Properties predicted by machine learning:

With ML-DFT-r2SCAN, we obtain for Ta3Mo2Mn (space group Cmmm) an imaginary part of the dielectric constant due to interband transitions at 0.5 eV of 58.
With ML-DFT-r2SCAN, we obtain for SrIn2Sn6 (space group Cmmm) an imaginary part of the dielectric constant due to interband transitions at 0.5 eV of 152.
With ML-DFT-r2SCAN, we obtain for NiNbZnGa (space group P4mm) an imaginary part of the dielectric constant due to interband transitions at 0.5 eV of 50.
Calculations on Ta2NiSn2 (space group Immm) with ML-DFT-r2SCAN yield an imaginary part of the dielectric constant due to interband transitions at 0.5 eV of 51.
With ML-DFT-r2SCAN, we obtain for Y2Zr6P9 (space group P-31m) an imaginary part of the dielectric constant due to interband transitions at 0.5 eV of 24.
Calculations on Pd2NiAl (space group P4/mmm) with ML-DFT-r2SCAN yield an imaginary part of the dielectric constant due to interband transitions at 0.5 eV of 42.
Calculations on Mg2Co3Zn (space group P4/mmm) with ML-DFT-r2SCAN yield an imaginary part of the dielectric constant due to interband transitions at 0.5 eV of 55.
Calculations on Y3Pd3Ga (space group Cmcm) with ML-DFT-r2SCAN yield an imaginary part of the dielectric constant due to interband transitions at 0.5 eV of 86.
Calculations on Y2Sc2Al4Pd2Rh (space group F-43m) with ML-DFT-r2SCAN yield an imaginary part of the dielectric constant due to interband transitions at 0.5 eV of 65.
With ML-DFT-r2SCAN, we obtain for PtCo4Ni (space group F-43m) an imaginary part of the dielectric constant due to interband transitions at 0.5 eV of 83.
Calculations on Y9In3C2 (space group P-3m1) with ML-DFT-r2SCAN yield an imaginary part of the dielectric constant due to interband transitions at 0.5 eV of 16.
Calculations on Al3RhGa3 (space group Cmcm) with ML-DFT-r2SCAN yield an imaginary part of the dielectric constant due to interband transitions at 0.5 eV of 65.
Calculations on Ba3Ga2Ir2 (space group C2/m) with ML-DFT-r2SCAN yield an imaginary part of the dielectric constant due to interband transitions at 0.5 eV of 41.
Calculations on Y5NbNi4 (space group P4/mmm) with ML-DFT-r2SCAN yield an imaginary part of the dielectric constant due to interband transitions at 0.5 eV of 74.
With ML-DFT-r2SCAN, we obtain for Zr4Mg3Co (space group P4/mmm) an imaginary part of the dielectric constant due to interband transitions at 0.5 eV of 56.
With ML-r2SCAN+rVV10, we obtain for SrY6Se8 (space group Fm-3m) an imaginary part of the dielectric constant due to interband transitions at 0.5 eV of 6.
Calculations on Co2IrPt (space group P-6m2) with ML-DFT-r2SCAN yield an imaginary part of the dielectric constant due to interband transitions at 0.5 eV of 66.
Calculations on NdPdSb (space group P6_3/mmc) with ML-DFT-r2SCAN yield an imaginary part of the dielectric constant due to interband transitions at 0.5 eV of 2.2.
Calculations on Y4Cu3Pt (space group Pmm2) with ML-DFT-r2SCAN yield an imaginary part of the dielectric constant due to interband transitions at 0.5 eV of 76.
Calculations on CaYO6 (space group P-6m2) with ML-DFT-r2SCAN yield an imaginary part of the dielectric constant due to interband transitions at 0.5 eV of 6.
With ML-DFT-r2SCAN, we obtain for Ti4CSb2Ge (space group P-3m1) an imaginary part of the dielectric constant due to interband transitions at 0.5 eV of 55.
With ML-DFT-r2SCAN, we obtain for BaPtNiGa (space group R3m) an imaginary part of the dielectric constant due to interband transitions at 0.5 eV of 50.
Calculations on Ba3Y3Cu5Ir (space group Pmm2) with ML-DFT-r2SCAN yield an imaginary part of the dielectric constant due to interband transitions at 0.5 eV of 63.
Calculations on Al2B3Pd16Rh6 (space group P6_3/mmc) with ML-DFT-r2SCAN yield an imaginary part of the dielectric constant due to interband transitions at 0.5 eV of 126.
With ML-DFT-r2SCAN, we obtain for TaCrAl2 (space group P4mm) an imaginary part of the dielectric constant due to interband transitions at 0.5 eV of 16.
Calculations on V4Ru5Ge (space group P4/mmm) with ML-DFT-r2SCAN yield an imaginary part of the dielectric constant due to interband transitions at 0.5 eV of 70.
With ML-DFT-r2SCAN, we obtain for CoRh4Zn (space group P4/mmm) an imaginary part of the dielectric constant due to interband transitions at 0.5 eV of 141.
Calculations on ZnGa2Fe4Ag (space group Ibam) with ML-DFT-r2SCAN yield an imaginary part of the dielectric constant due to interband transitions at 0.5 eV of 56.
Calculations on BaNi2As2 (space group I4/mmm) with ML-DFT-r2SCAN yield an imaginary part of the dielectric constant due to interband transitions at 0.5 eV of 34.
With ML-DFT-r2SCAN, we obtain for Mg6NiSc2 (space group P-62m) an imaginary part of the dielectric constant due to interband transitions at 0.5 eV of 95.
Calculations on Ba2Ge4As3O2 (space group I4/mmm) with ML-r2SCAN+rVV10 yield an imaginary part of the dielectric constant due to interband transitions at 0.5 eV of 7.
Calculations on YMg2Ge2 (space group P4/mmm) with ML-DFT-r2SCAN yield an imaginary part of the dielectric constant due to interband transitions at 0.5 eV of 29.